{"formula": "Sr₄MnFe₄Al₆S₂₀", "sg": "I4̄2m", "xc": "ML-r2SCAN", "predicted band-gap energy [eV]": 1.05}
{"formula": "CsGdCu₂F₈", "sg": "I422", "xc": "ML-r2SCAN+U", "predicted band-gap energy [eV]": 3.22}
{"formula": "MgAl2FeCu6O", "sg": "P212121", "xc": "ML-r2SCAN", "predicted band-gap energy [eV]": 0.00}
{"formula": "Sr₆CeO₈", "sg": "P1", "xc": "ML-r2SCAN", "predicted band-gap energy [eV]": 2.71}
{"formula": "Ti₆NbRu₅", "sg": "Immm", "xc": "ML-r2SCAN", "predicted band-gap energy [eV]": 0.00}
{"formula": "RaMgF4", "sg": "Cmc21", "xc": "ML-r2SCAN", "predicted band-gap energy [eV]": 7.50}
{"formula": "ThAlGe", "sg": "I41md", "xc": "ML-r2SCAN", "predicted band-gap energy [eV]": 0.00}
{"formula": "Zr2Al3Cu3Ge4", "sg": "Pnma", "xc": "ML-r2SCAN", "predicted band-gap energy [eV]": 0.00}
{"formula": "MgCdSrO₃", "sg": "P2/c", "xc": "ML-r2SCAN", "predicted band-gap energy [eV]": 2.33}
{"formula": "ThSc₂Pd", "sg": "Cmcm", "xc": "ML-r2SCAN", "predicted band-gap energy [eV]": 0.00}
{"formula": "PtP₂O₇", "sg": "P2₁/c", "xc": "ML-r2SCAN", "predicted band-gap energy [eV]": 1.92}
{"formula": "As2TeS2", "sg": "C2/m", "xc": "ML-vdW-DF3-opt2", "predicted band-gap energy [eV]": 0.60}
{"formula": "ErSiSb₃O₈", "sg": "P2₁/c", "xc": "ML-r2SCAN+rVV10", "remark": "4f levels left out", "predicted band-gap energy [eV]": 3.19}
{"formula": "YAu₄Ge₂", "sg": "C2/m", "xc": "ML-r2SCAN", "predicted band-gap energy [eV]": 0.00}
{"formula": "TiBeTeAs₂", "sg": "P1", "xc": "ML-r2SCAN", "predicted band-gap energy [eV]": 0.00}
{"formula": "Nb₄Cu₆Si₆Te₂₇Mo₅", "sg": "P312", "xc": "ML-r2SCAN+rVV10", "predicted band-gap energy [eV]": 0.45}
{"formula": "Sr₄SiPPt₁₆", "sg": "Fmm2", "xc": "ML-r2SCAN", "predicted band-gap energy [eV]": 0.00}
{"formula": "AgFeGeO₄", "sg": "I4̄", "xc": "ML-r2SCAN+U", "predicted band-gap energy [eV]": 1.97}
{"formula": "Zn₁₅Ga", "sg": "P6̄m2", "xc": "ML-r2SCAN", "predicted band-gap energy [eV]": 0.00}
{"formula": "ScHf₂Rh₃", "sg": "P4/mmm", "xc": "ML-r2SCAN", "predicted band-gap energy [eV]": 0.00}
{"formula": "YMgCo₂Al", "sg": "Imm2", "xc": "ML-r2SCAN", "predicted band-gap energy [eV]": 0.00}
{"formula": "Hf₅In₃B", "sg": "P6₃/mcm", "xc": "ML-r2SCAN", "predicted band-gap energy [eV]": 0.00}
{"formula": "Rb₂BaZn₂S₄", "sg": "C2/m", "xc": "ML-r2SCAN+rVV10", "predicted band-gap energy [eV]": 2.49}
{"formula": "SrInGa3", "sg": "Pbam", "xc": "ML-r2SCAN", "predicted band-gap energy [eV]": 0.00}
{"formula": "CaTi₂Te₅", "sg": "Cm", "xc": "ML-r2SCAN", "predicted band-gap energy [eV]": 0.00}
{"formula": "La₂Au₄Ge₃Na", "sg": "P4/mmm", "xc": "ML-r2SCAN", "predicted band-gap energy [eV]": 0.00}
{"formula": "Na₆TiCl₁₂", "sg": "R3̄", "xc": "ML-r2SCAN+rVV10", "predicted band-gap energy [eV]": 1.17}
{"formula": "SrYMgIn", "sg": "P4mm", "xc": "ML-r2SCAN", "predicted band-gap energy [eV]": 0.00}
{"formula": "LaY30Sc2In4", "sg": "P4/mmm", "xc": "ML-r2SCAN", "predicted band-gap energy [eV]": 0.00}
{"formula": "K₈H₃Br₃Cl₂", "sg": "Pc", "xc": "ML-r2SCAN+rVV10", "predicted band-gap energy [eV]": 4.24}
{"formula": "Y₃AuO", "sg": "P2₁/m", "xc": "ML-r2SCAN", "predicted band-gap energy [eV]": 0.00}
{"formula": "C10H10Cl2HgN6O2", "sg": "P-1", "xc": "ML-r2SCAN+rVV10", "predicted band-gap energy [eV]": 2.47}